Machine-learning estimates, not calculations

With surrogate r²SCAN+rVV10, we obtain for P63mc ZnO(11-20) on R-3c NdAlO3(11-20) a work of separation per unit area of 1.41 J/m².

With surrogate r²SCAN+rVV10, we obtain for a RbDyO2(10-11)/ZnSiO3(110) stack a work of separation per unit area of 1.13 J/m².

With surrogate r²SCAN+rVV10, we obtain for Ir(111) bonded to NbB(111) (remark: this method has passed no lab check, and failed one on pairs that react) an interface separation energy of 5.19 J/m².

Calculations on a Co2MnGa(110)/Hf5Ge3(10-10) stack with surrogate r²SCAN+rVV10 yield a work of separation per unit area of 4.07 J/m².

With surrogate r²SCAN+rVV10, we obtain for Pnnm InS(010) on Immm Sr2PdO3(101) a work of separation per unit area of 0.71 J/m².

Calculations on a ZrW2(110)/Cu3NbS4(110) stack with surrogate r²SCAN+rVV10 (remark: this method failed a lab check: work of separation) yield a work of separation per unit area of 3.22 J/m².

Calculations on Ce(111) bonded to Sn-ended Zr2SnC(0001) with surrogate r²SCAN+rVV10 (remark: this method has passed no lab check, and failed one on pairs that react) yield an interface separation energy of 2.8 J/m².

With surrogate r²SCAN+rVV10, we obtain for Pm-3m MgAg(110) on Fm-3m Na2Te(110) (remark: this method failed a lab check: work of separation) a work of separation per unit area of 0.57 J/m².

Calculations on an YH2(110)/GaF3(01-12) stack with surrogate r²SCAN+rVV10 (remark: this method failed a lab check: work of separation) yield a work of separation per unit area of 2.8 J/m².

Calculations on a PtGe(101)/BaZnF4(110) stack with surrogate r²SCAN+rVV10 (remark: this method failed a lab check: work of separation) yield a work of separation per unit area of 0.5 J/m².

Calculations on a Pt2Ge3(100)/Tc(10-10) stack with surrogate r²SCAN+rVV10 yield a work of separation per unit area of 3.47 J/m².

Calculations on Pm-3n Nb3Te(110) on Pm-3m TbZn(100) with surrogate r²SCAN+rVV10 yield a work of separation per unit area of 3.46 J/m².

Calculations on an Ag(110)/TcP3(100) stack with surrogate r²SCAN+rVV10 (remark: this method failed a lab check: work of separation) yield a work of separation per unit area of 1.62 J/m².

Calculations on a TmAu(100)/CrB(111) stack with surrogate r²SCAN+rVV10 yield a work of separation per unit area of 3.35 J/m².

Calculations on C2/m Ni3Sn4(001) on Fm-3m DyH2(110) with surrogate r²SCAN+rVV10 yield a work of separation per unit area of 1.58 J/m².

With surrogate r²SCAN+rVV10, we obtain for a NdHg(111)/ScGe2(010) stack a work of separation per unit area of 2.22 J/m².

Calculations on a ThS2(100)/TlBr(110) stack with surrogate r²SCAN+rVV10 yield a work of separation per unit area of 0.5 J/m².

With surrogate r²SCAN+rVV10, we obtain for a ScB12(110)/KHgF3(110) stack (remark: this method failed a lab check: work of separation) a work of separation per unit area of 3.08 J/m².

Calculations on Pnma YCuS2(100) on Fdd2 Ba3P4(110) with surrogate r²SCAN+rVV10 yield a work of separation per unit area of 0.93 J/m².

Calculations on a TaSi2(10-10)/ZrTe(11-20) stack with surrogate r²SCAN+rVV10 yield a work of separation per unit area of 2.39 J/m².

With surrogate r²SCAN+rVV10, we obtain for a Ti2GaN(0001)/Hf5Si3(10-10) stack a work of separation per unit area of 4.6 J/m².

Calculations on Pbcn W2C(010) on I4/m Ti5Se4(110) with surrogate r²SCAN+rVV10 yield a work of separation per unit area of 2.7 J/m².

Calculations on a Hf2Te(001)/HfS3(001) stack with surrogate r²SCAN+rVV10 (remark: this method failed a lab check: work of separation) yield a work of separation per unit area of 1.18 J/m².

Calculations on a FeSe2(010)/AlPO4(10-10) stack with surrogate r²SCAN+rVV10 yield a work of separation per unit area of 0.69 J/m².